# A fitted model's guesses for possibly hypothetical materials

[ML-r2SCAN+U] BiPa₃O₈ (P4₁): bulk modulus B0 = 155 GPa